formula; symmetry; method; cohesive energy with spin-orbit coupling [eV/atom]
Au₆SnCs₅; Pnma; ML-r2SCAN; 2.64
Cu₄Ag₂La; I4/mmm; ML-r2SCAN; 3.74
Sr2CoPt4Ge3; P-4m2; ML-r2SCAN; 4.73
Sr₃TeSe₂; P-3m1; ML-r2SCAN+rVV10; 4.48
Pd₄Sc₅Ge₆; Immm; ML-r2SCAN; 4.90
ZrTaPb7S8; P-6m2; ML-r2SCAN+rVV10; 3.88
HgMg₃Se₄; P1; ML-r2SCAN+rVV10; 3.22
Bi₂Ti₃CaNa₂O₇; R-3m; ML-r2SCAN; 5.35
Sn₂CuGeTe₄; P2/m; ML-r2SCAN+rVV10; 3.06
Ba7Mn14Zn3Sb14Au4; P4/nmm; ML-r2SCAN; 3.30
CrAsS₂; R-3m; ML-r2SCAN; 3.66
Pt4CuSi; R-3m; ML-r2SCAN; 5.31
Sc₂PZr; R-3m; ML-r2SCAN; 5.12
Pd7SnSb2; I4/mmm; ML-r2SCAN; 4.11
SnAuZn₂; I4/mmm; ML-r2SCAN; 2.39
Mg₁₁Hg₂Te₁₂Au₃; P-1; ML-r2SCAN; 2.65
Pt₆Zn₅Sc₅ZrHf; P1; ML-r2SCAN; 4.82
Pd₆Sr₂As; C2/m; ML-r2SCAN; 4.09
MgAgFrTe₂; C2/m; ML-r2SCAN+rVV10; 2.88
ScSnSb; P4/nmm; ML-r2SCAN; 3.74
W₂CuDyO₈; P2/c; ML-r2SCAN; 6.29
Zn₃Pt₅Ca₂; Cmc2₁; ML-r2SCAN; 4.15
InRh₂Ca₆; Immm; ML-r2SCAN; 3.17
Ti₂MgZr₆; P-62m; ML-r2SCAN; 4.87
IrNiAuMo; I-4m2; ML-r2SCAN; 5.04
Al₇Sb₃At₃N₆O₃₃; P-3m1; ML-r2SCAN; 4.56
Sr₆Ta₅Hf; C2/m; ML-r2SCAN; 4.19
Cd₅TiK; P1; ML-r2SCAN; 1.70
Al₃InY₃; C2/m; ML-r2SCAN; 4.13
V₂Se; C2/m; ML-r2SCAN; 4.49
CaTa2Au10; Fmmm; ML-r2SCAN; 4.30
O3In2Sb; Immm; ML-r2SCAN; 3.90